Machine-learning estimates, not calculations

[estimated DFT-HSE06] A-lanthanum(III) oxide, molybdenum on the lanthanum site next to titanium on the lanthanum site (remark: shallow levels aren't counted): transition level below conduction band (0/-1) = 1.02 eV
[ML-DFT-HSE06] zincite (zinc(II) oxide), lithium on the zinc site next to nitrogen at an interstitial site (remark: shallow levels aren't counted): transition level below conduction band (+2/+1) = 2.45 eV
[surrogate DFT-HSE06] monoclinic hafnium dioxide [P2₁/c, No. 14], titanium on the hafnium site next to copper at an interstitial site (remark: shallow levels aren't counted): transition level below conduction band (-1/-2) = 0.41 eV
[ML-predicted DFT-HSE06] c-silicon, chromium at an interstitial site next to iron at an interstitial site (remark: shallow levels aren't counted): transition level below conduction band (+1/0) = 0.11 eV
[ML-predicted DFT-HSE06] cubic zinc telluride [F4̄3m, No. 216], chlorine on the tellurium site next to tantalum on the zinc site (remark: shallow levels aren't counted): transition level below conduction band (0/-1) = 0.26 eV
[ML-estimated DFT-HSE06] beta-gallia, hafnium on the gallium site next to copper at an interstitial site (remark: shallow levels aren't counted): transition level below conduction band (+2/0) = 0.59 eV
[ML-DFT-HSE06] hafnon (hafnium orthosilicate), chlorine on the oxygen site next to chlorine on the oxygen site (remark: shallow levels aren't counted): transition level below conduction band (+2/0) = 1.78 eV
[surrogate DFT-HSE06] alpha-stannous oxide, carbon on the tin site next to an oxygen vacancy (remark: shallow levels aren't counted): transition level below conduction band (+1/0) = 0.14 eV
[ML-estimated DFT-HSE06] bixbyite indium sesquioxide [Ia3̄, No. 206], lithium on the indium site next to nickel on the indium site (remark: shallow levels aren't counted): transition level below conduction band (-2/-3) = 0.44 eV
[estimated DFT-HSE06] cassiterite (stannic oxide), copper on the tin site next to zirconium on the tin site (remark: shallow levels aren't counted): transition level below conduction band (0/-1) = 1.91 eV
[ML-estimated DFT-HSE06] CaF2 [Fm-3m], C on Ca's site next to O on F's site (remark: shallow levels aren't counted): transition level below conduction band (-4/-5) = 0.88 eV
[ML-estimated DFT-HSE06] θ-aluminium oxide [C2/m, No. 12], selenium on the oxygen site next to copper at an interstitial site (remark: shallow levels aren't counted): transition level below conduction band (+1/-1) = 0.75 eV